Q: What does ML-HSE06 + SOC give for AlAs0.125Sb0.875/AlP on In0.625Al0.375Sb(001) (remark: this method failed a lab check)?
A: The Ec(AlP) - Ec(AlAs0.125Sb0.875) is -0.94 eV.

Q: What does ML-HSE06 + SOC give for the junction between In0.6875Ga0.3125As0.8125P0.1875 and Mg0.625Zn0.375Se (substrate: InP(001)) (remark: this method failed a lab check)?
A: The Ec(Zn0.375Mg0.625Se) - Ec(In0.6875Ga0.3125As0.8125P0.1875) is 0.88 eV.

Q: What does ML-HSE06 + SOC give for MgS0.4375Te0.5625/InAs0.0625P0.9375 on GaAs(001) (remark: this method failed a lab check)?
A: The Ec(InAs0.0625P0.9375) - Ec(MgS0.4375Te0.5625) is -0.66 eV.

Task: estimate the ML-HSE06 + SOC result for the junction between GaP0.25As0.75 and GaP0.875As0.125 (substrate: Ge(110)) (remark: this method failed a lab check).
Answer: Ec(GaAs0.125P0.875) - Ec(GaAs0.75P0.25) 0.07 eV